Rough figures, taken from calculations and perturbed at random.

The approximate DFT-r2SCAN functional places the segregation energy at the deepest site for Y in Rh at 850 K at about -1.3 eV.
Q: What is the approximate DFT-HSE06 binding energy (positive if they attract) (between neutral defects) for Mg on Hf's site next to Sc on Hf's site in HfO2 (Pca21) (remark: the host may rearrange around Mg_Hf(0))? A: 1.26 eV.
Note on the (Ti_Hf–Mg_Hf) defect complex in ferroelectric orthorhombic hafnium oxide (remark: the host may rearrange around Mg_Hf–Ti_Hf(0)): transition level below conduction band (0/-2) with approximate DFT-HSE06 is 4.42 eV.
What does approximate DFT-HSE06 give for the binding energy (positive if they attract) (between neutral defects) of the (Fᵢ–S_N) defect complex in wurtzite gallium nitride (remark: F_i can rearrange into a lower defect)? 3.59 eV.
Our approximate DFT-HSE06 estimate of the top of the highest hop in which the guest moves for vacancy-mediated Sb diffusion on the As sublattice in zinc-blende aluminum arsenide (-1 charge state) is 2.6 eV.
At the approximate DFT-r2SCAN level, the activation energy of diffusion for vacancy-mediated Mo diffusion on the Co sublattice in hcp cobalt is 2.24 eV.
Turning to the (Ba_Hf–Ba_Hf) defect complex in monoclinic hafnium oxide (remark: Ba_Hf–Ba_Hf(-2) has rearranged away from the named sites), the approximate PBE0 transition level above valence band (0/-2) amounts to about 2.02 eV.
The migration barrier (in all three dimensions) obtained with approximate DFT-r2SCAN for migration of the Ga interstitial in bixbyite yttrium oxide (+3 charge state) is 1.59 eV.
Density functional theory with approximate DFT-r2SCAN puts the upper bound on the migration barrier (within the (2 0 -1) plane) for Ca migration by the vacancy mechanism in Ga2O3 (C2/m, β-phase, on Ga's site, paired with a vacancy of Ga, charge -4) (remark: The guest and the vacancy have formal charges of one sign, so they may repel, and be kept together only by the definition; In r2SCAN a form with the empty site further from the guest, or the host further rearranged, lies up to 0.5 eV below the lowest compact form; The r2SCAN search in 90 sites also met a path whose top is at only about 1.8 eV) at 2.8 eV.
We consider a Σ13(320) grain boundary in Mo with S in hole 1 and C in hole 2, for which the approximate DFT-r2SCAN segregation energy per defect is about -2.66 eV.
The approximate DFT-r2SCAN result for the metastable transition level above valence band (+2/+1) of the (V_O–Si_Hf) defect complex in ordered Hf₀.₅Zr₀.₅O₂ (Pc, No. 7, compositionally ordered alloy) is about 3.46 eV.
For Ca_Sn in rutile tin dioxide, the transition level above valence band (0/-1) expected from approximate DFT-HSE06 is about 0.9 eV.
